Estimated by a model fitted to DFT

Crystal & Space group & Case & Functional & Remark & Result \\
\hline
zinc-blende SiGe & F-43m & As on Si's site next to Zn on Si's site, an ordered alloy & surrogate hybrid DFT (HSE06) & shallow levels aren't counted & (0/−) CTL above the VBM 0.12 eV \\
α-GaN & - & copper-fluorine pair (Cu$_{Ga}$–F$_{i}$) & surrogate hybrid DFT (HSE06) & shallow levels aren't counted & (0/−) CTL above the VBM 1.08 eV \\
zinc-blende ZnS & F$\bar{4}$3m & oxygen-vacancy pair (OS–VZn) & surrogate hybrid DFT (HSE06) & shallow levels aren't counted & (2+/+) CTL above the VBM 0.07 eV \\
HfO2 & Pca21 & I on O's site next to interstitial H & ML-predicted hybrid DFT (HSE06) & shallow levels aren't counted & (4+/2+) CTL above the VBM 0.87 eV \\
rhombohedral AlLaO$_3$ & - & germanium-silicon pair (GeAl–SiLa) & ML-estimated hybrid DFT (HSE06) & shallow levels aren't counted & (0/−) CTL above the VBM 4.86 eV \\
alpha-quartz GeO$_2$ & P3$_1$21 & carbon-indium pair (CO–InGe) & ML-predicted hybrid DFT (HSE06) & shallow levels aren't counted & (4+/3+) CTL above the VBM 1.08 eV \\
hexagonal La$_2$O$_3$ & - & indium-rhenium pair (InLa–ReLa) & ML-hybrid DFT (HSE06) & shallow levels aren't counted & (2+/+) CTL above the VBM 3.22 eV \\
4H-SiC & - & beryllium-oxygen pair (BeC–OC) & surrogate hybrid DFT (HSE06) & shallow levels aren't counted & (0/−) CTL above the VBM 2.96 eV \\
sinoite (Si$_2$N$_2$O) & - & nitrogen-nitrogen pair (NO–NSi) & surrogate hybrid DFT (HSE06) & shallow levels aren't counted & (0/−) CTL above the VBM 3.85 eV \\
α-quartz SiO$_2$ & - & phosphorus-phosphorus pair (PO–PSi) & estimated hybrid DFT (HSE06) & shallow levels aren't counted & (3+/2+) CTL above the VBM 0.35 eV \\
ZnGaInO$_4$ & P2/m & indium-scandium pair (InGa–ScIn), ordered alloy & ML-estimated hybrid DFT (HSE06) & shallow levels aren't counted & (+/0) CTL above the VBM 0.11 eV \\
tetragonal SnO & - & carbon-yttrium pair (CO–YSn) & surrogate hybrid DFT (HSE06) & shallow levels aren't counted & (2+/+) CTL above the VBM 0.06 eV \\
CuAu-I ordered InGaAs2 & P-4m2 & Mg on Ga's site next to Ta on In's site, an ordered alloy & ML-estimated hybrid DFT (HSE06) & shallow levels aren't counted & (+/0) CTL above the VBM 0.59 eV \\
HfZrO4 & Pc & Ga on O's site next to Li on Zr's site, an ordered alloy & ML-hybrid DFT (HSE06) & shallow levels aren't counted & (0/2−) CTL above the VBM 3.63 eV \\
monoclinic ZrO$_2$ & P2$_1$/c & titanium-manganese pair (Ti$_{Zr}$–Mn$_{i}$) & ML-predicted hybrid DFT (HSE06) & shallow levels aren't counted & (5+/4+) CTL above the VBM 0.13 eV \\
diamond-cubic Ge & - & sulfur-iron pair (S$_{Ge}$–Fe$_{i}$) & ML-predicted hybrid DFT (HSE06) & shallow levels aren't counted & (+/0) CTL above the VBM 0.51 eV \\
zinc-blende GaAs & F-43m & Re on Ga's site next to interstitial Cl & ML-hybrid DFT (HSE06) & shallow levels aren't counted & (0/−) CTL above the VBM 0.92 eV \\
wurtzite AlN & - & germanium-strontium pair (GeAl–SrAl) & ML-hybrid DFT (HSE06) & shallow levels aren't counted & (0/2−) CTL above the VBM 5.11 eV \\
rutile SnO2 & P42/mnm & Sn on O's site next to interstitial Na & ML-estimated hybrid DFT (HSE06) & shallow levels aren't counted & (3+/+) CTL above the VBM 1.7 eV \\
cubic diamond (C) & - & nitrogen-oxygen pair (NC–OC) & ML-hybrid DFT (HSE06) & shallow levels aren't counted & (0/−) CTL above the VBM 3.42 eV \\
2H-MoS2 & P63/mmc & Sc on Mo's site next to Si on Mo's site & estimated hybrid DFT (HSE06) & shallow levels aren't counted & (−/2−) CTL above the VBM 0.56 eV \\
diamond cubic Si & Fd-3m & Ag on Si's site next to interstitial Cl & ML-estimated hybrid DFT (HSE06) & shallow levels aren't counted & (+/0) CTL above the VBM 0.38 eV \\
beta-Si$_3$N$_4$ & - & phosphorus-yttrium pair (PSi–YSi) & surrogate hybrid DFT (HSE06) & shallow levels aren't counted & (+/0) CTL above the VBM 0.42 eV \\
zircon-type HfSiO$_4$ & - & rhenium-chlorine pair (Re$_{Hf}$–Cl$_{i}$) & ML-estimated hybrid DFT (HSE06) & shallow levels aren't counted & (3+/2+) CTL above the VBM 1.67 eV \\